At the ML-r²SCAN+rVV10 shifted to the HSE06 gap level, B1 F7 Mn2 [Pnma, No. 62] shows a refractive index at long wavelengths of 1.435.
At the ML-r²SCAN+rVV10 shifted to the HSE06 gap level, Ag2 As1 K4 Sb1 [Amm2, No. 38] shows a refractive index at long wavelengths of 2.61.
According to ML-r²SCAN shifted to the HSE06 gap, Ag1 Bi1 F4 [I4₁/amd, No. 141] has a refractive index at long wavelengths of 1.76.
At the ML-r²SCAN+rVV10 shifted to the HSE06 gap level, Pa1 Rb3 Se6 Sr2 [C2/m, No. 12] shows a refractive index at long wavelengths of 2.13.
According to ML-r²SCAN shifted to the HSE06 gap, Al2TeSe4 [I4/m] has a refractive index at long wavelengths of 2.85.
At the ML-r²SCAN+rVV10 shifted to the HSE06 gap level, KBa2SbS5 [I4/mcm] shows a refractive index at long wavelengths of 2.30.
According to ML-r²SCAN+U shifted to the HSE06 gap, Bi3 Cl4 Gd1 O4 [P4mm, No. 99] has a refractive index at long wavelengths of 2.24.
According to ML-r²SCAN shifted to the HSE06 gap, Ag4 F16 S1 Se1 Sr2 [P3̄m1, No. 164] has a refractive index at long wavelengths of 1.65.
According to ML-r²SCAN shifted to the HSE06 gap, Li4Ge2BAuO8 [P21] has a refractive index at long wavelengths of 1.82.
At the ML-r²SCAN shifted to the HSE06 gap level, LiLa2AgO2Se2 [P-4m2] shows a refractive index at long wavelengths of 2.41.
According to ML-r²SCAN+rVV10 shifted to the HSE06 gap, Se9 Te9 Tl4 [P1̄, No. 2] has a refractive index at long wavelengths of 3.97.
According to ML-r²SCAN+rVV10 shifted to the HSE06 gap, C₁₀H₈Bi₆Se₂Zn [Cmce, No. 64] has a refractive index at long wavelengths of 2.96.
At the ML-r²SCAN+U shifted to the HSE06 gap level, Bi1 Co1 O3 [Pnma, No. 62] shows a refractive index at long wavelengths of 2.82.
At the ML-r²SCAN shifted to the HSE06 gap with spin–orbit coupling level, KPbBr3 [Pnma] shows a refractive index at long wavelengths of 2.04.
According to ML-r²SCAN shifted to the HSE06 gap, Ce1 Cs1 F5 [P2₁/c, No. 14] has a refractive index at long wavelengths of 1.61.
According to ML-r²SCAN shifted to the HSE06 gap, B2 Lu1 O6 Y1 [R3̄, No. 148] has a refractive index at long wavelengths of 1.76.